Output of a DFT surrogate for materials that may not exist (not first-principles results).

We ran ML-r2SCAN+rVV10 on the (21-30) surface of CoWTe4 (P63/mmc) and found that its work function Φ is 4.77 eV.
We ran ML-HSE06+SOC on Si0.28125Ge0.71875/Hg0.25Zn0.75S0.5Se0.5 on Si0.75Ge0.25(001) (remark: this method failed a lab check) and found that its VBO (Si₀.₂₈₁₂₅Ge₀.₇₁₈₇₅ relative to Hg₀.₂₅Zn₀.₇₅S₀.₅Se₀.₅) is 1.15 eV.
We ran ML-r2SCAN+rVV10 with HSE06 band edges on Au(111)/PtS(101) (remark: this method failed a lab check) and found that its Φ_Bn is 0.78 eV.
We ran ML-r2SCAN on the (110) surface of Ni3Ge2PdPt3C (Pm-3m) and found that its ΔE_H* (r2SCAN) is -0.66 eV.